Estimated by a model fitted to DFT

At the ML-HSE06 level, B_Ge-Pd_Ge in diamond-cubic Ge (remark: shallow levels aren't counted) shows a (0/-1) CTL above the VBM of 0.27 eV.
According to ML-estimated HSE06, Al_Zn-O_i in zincite (ZnO) has a complex binding energy ((Al_Zn-O_i)⁺¹ from Al_Zn⁺¹ + O_i⁰, positive if bound) of 0.15 eV.
According to ML-predicted HSE06, Sr on Al's site next to Zr on Al's site in alpha-Al2O3 (R-3c) (remark: shallow levels aren't counted) has a (0/-1) CTL above the VBM of 6.62 eV.
According to ML-estimated HSE06, Fe_i-O_i in diamond cubic Si (Fd-3m) has a complex binding energy (EF at the VBM, positive if bound) of 0.44 eV.
According to ML-estimated HSE06, Sc_Ga-N_i in β-Ga2O3 (C2/m) (remark: shallow levels aren't counted) has a (0/-1) CTL below the CBM of 1.49 eV.
At the ML-predicted r2SCAN level, Pd migration by the interstitial mechanism in HfO2 (Pca21) (polar orthorhombic, charge +3) shows a migration barrier of 2.4 eV.
According to ML-HSE06, Ag on C's site next to S on C's site in C (Fd-3m) has a complex binding energy (neutral pair from neutral constituents, positive if bound) of 6.8 eV.
At the ML-estimated HSE06 level, Ga_P-Se_P in ZB InP (remark: shallow levels aren't counted) shows a (+1/0) CTL above the VBM of 0.6 eV.